Estimates, from a fitted model

# ML-estimated elastic modulus [GPa]; ML-estimated formation enthalpy [eV/atom]
Ti0.18Mo0.82C is 511, -0.34
Ti<sub>3</sub>Si<sub>0.51</sub>Ge<sub>0.49</sub>C<sub>2</sub> is 320, -0.90
Si<sub>5</sub>Sn is 130, 0.01
Ba8Mn2.52GaGe42.48 is 70, -0.28
CsPSe is 21, -0.84
TiN0.882C0.098 is 470, -1.71
Ti<sub>0.4</sub>Pt<sub>0.6</sub>C is 220, -0.16
Mg<sub>8</sub>Al<sub>4</sub>N<sub>5</sub>O<sub>3</sub> is 230, -1.71
SrSm<sub>2</sub>Fe<sub>2</sub>O<sub>7</sub> is 190, -2.90
Pd3Tl2Te2 is 55, -0.35
Pd<sub>3</sub>Hg is 110, -0.18
Y<sub>0.138</sub>Ta<sub>0.552</sub>Ti<sub>0.28</sub>V<sub>0.03</sub>C is 470, -0.79
Cr2SeO8 is 37, -1.31
YV2 is 57, 0.04
Mn6Co16Si7 is 260, -0.44
Mn<sub>2</sub>CoMo is 210, -0.07
Nb<sub>0.98</sub>C<sub>0.02</sub>N<sub>0.98</sub> is 400, -1.14
Pt<sub>2</sub>N<sub>2</sub>O is 130, 0.14
CuAg2C is 90, 0.48
Fe<sub>2</sub>B<sub>4</sub>Au is 280, -0.13
Mo<sub>3</sub>C<sub>2</sub> is 410, -0.15
niobium diphosphide (NbP<sub>2</sub>) is 280, -0.77
Al<sub>6</sub>P is 100, -0.14
Gd<sub>2</sub>Hf<sub>2</sub>Ag<sub>4</sub>Te<sub>9</sub> is 48, -0.85